Surrogate-model predictions for materials that may not exist (not calculations):

[ML-r²SCAN with HSE06's shift] a-Ga0.36B0.37P0.27O1.77 (remark: a learned potential made the glass; this method failed a lab check): estimated Eg (Tauc) = 5.72 eV
[ML-HSE06] (112)-oriented Ag2 As2 La2 S11 Sr2 surface [#12], from the bulk band edges: ionisation energy = 5.82 eV